* CaTiO3 (Pnma): ML-r2SCAN+U, with HSE06's ε∞ static dielectric constant ε_0 130
* Ag3F6I2Ta(130) slab (C2/m, monoclinic), from the bulk band edges: ML-hybrid DFT (HSE06) ionization potential 6.85 eV